Machine-learning estimates, not calculations

When Pm-3n Nb3Te(100) on Pnma NiGe(001) is calculated with estimated r2SCAN+rVV10, the work of separation (WoS) is 3.44 J/m².

We ran estimated r2SCAN+rVV10 on cubic CuI(110) covered by β-Co(111) (remark: this method failed a lab check: work of separation) and found that its work of separation (WoS) is 1.22 J/m².

We ran estimated r2SCAN+rVV10 on Pnma ThS2(100) on I4/mcm SrS2(112) and found that its work of separation (WoS) is 0.51 J/m².

When Ag(111) deposited on Fe2P-structured Pd2Si(0001) is calculated with estimated r2SCAN+rVV10 (remark: this method has passed no lab check, and failed one on pairs that react), the interfacial cleavage energy is 2.29 J/m².